According to ML-r²SCAN, In dissolved in Cu at 450 K has a free energy of segregation to grain boundaries of -0.57 eV. According to ML-r²SCAN, O dissolved in Rh at 800 K has a free energy of segregation to grain boundaries of -1.13 eV.